Machine-learned estimates follow: all values approximate what the named method would give, and none is a calculation or measurement. Some random noise has been added.

For Rh(111) deposited over 5.7e14 N atoms per square centimetre on rhombohedral perovskite-type LaAlO3(10-10) (remark: this method failed a lab check: a work of adhesion's change between two substrates), the ML-predicted r2SCAN+rVV10 film-substrate work of separation (including relaxation, with the impurity remaining on the surface where it is more stable) is 0.83 J/m².
Based on ML-predicted r2SCAN, the relaxed interfacial work of separation for a film of Ru(0001) on matlockite-type BiOCl(001) with 6.6e14 atoms/cm² of Cr at the interface (remark: not checked against measurements) is estimated at 0.8 J/m².
The ML-predicted r2SCAN value of the relaxed separation energy per unit area for the interface between Rh(111) and MoN(10-11) (δ-MoN structure) containing C at a coverage of 0.90 ML (remark: not checked against measurements) is 2.43 J/m2.
Modelling Mg(0001) on rhombohedral oxyfluoride-type YOF(0001) with an amount of F equivalent to 0.56 ML trapped beneath the film (remark: not checked against measurements) with ML-predicted r2SCAN, one finds that the work of separation (relaxed, with the impurity staying on whichever surface gives the lower energy) is 0.4 J/m2.
ML-predicted r2SCAN+rVV10 puts the relaxed separation energy per unit area for Sn(100) deposited over 12.0 atoms/nm² of F on rock salt-type KCl(001) (remark: this method failed a lab check: a work of adhesion's change between two substrates) at about 0.40 J/m².
Checked the ML-predicted r2SCAN+rVV10 relaxed work of separation for Fe(110) on Co-ended CoSi(111) (FeSi structure) with a sheet density of 9.0e14 B atoms per cm² between them (remark: this method has passed no lab check, and failed one on pairs that react) and got 3.3 J/m².
ML-predicted r2SCAN+rVV10 relaxed separation work (lower of the values for leaving the impurity on the film or on the substrate) for an interface holding S at 0.75 monolayer coverage between Cu(001) and V-ended V2AlC(0001) (211 MAX structure) (remark: this method has passed no lab check, and failed one on pairs that react): 1.3 J/m2.
Within the ML-predicted r2SCAN approximation, the relaxed work of separation (cost per unit area of detaching the film, with the impurity on the more favourable face) for Au(001)/Ni2B(112) (CuAl2 structure) with 2.4e14 Mg atoms per square centimetre between film and substrate (remark: not checked against measurements) takes the value about 2.10 J/m2.
Here the relaxed adhesion energy (work per area to split the interface, minimized over which surface keeps the impurity) for the CuZn(110)/wurtzite-type GaN(10-10) boundary decorated with N impurities at 9.1e14 cm⁻² (remark: not checked against measurements) is given by ML-predicted r2SCAN as 0.9 J/m2.
According to ML-predicted r2SCAN+rVV10, the relaxed work of adhesion for an interface holding N at an areal density of 6.8 nm^-2 between Au(111) and C49-type TiSi2(111) (remark: this method has passed no lab check, and failed one on pairs that react) equals 1.3 J/m².
The film-substrate work of separation (including relaxation, with the impurity remaining on the surface where it is more stable) for an overlayer of Ti(0001) on SnO2(110) (rutile structure) with 2.3e14 Ti atoms per square centimetre at the buried interface (remark: this method failed a lab check: a work of adhesion's change between two substrates), according to ML-predicted r2SCAN+rVV10, is 6.3 J/m2.
Within the ML-predicted r2SCAN+rVV10 approximation, the relaxed interfacial work of separation for the Cu(001)-on-ζ-Fe2N-type Mo2C(111) interface carrying an amount of H equivalent to 1/4 ML (remark: this method has passed no lab check, and failed one on pairs that react) takes the value about 2.6 J/m2.
